Machine-learning estimates, not calculations

estimated HSE06 gives Cl substituting for C complexed with N substituting for C in 4H-SiC (P6_3mc, No. 186) a binding energy (positive if they attract) (Cl_C(-1) + N_C(+1) + e⁻ → Cl_C–N_C(-1)) of 0.82 eV.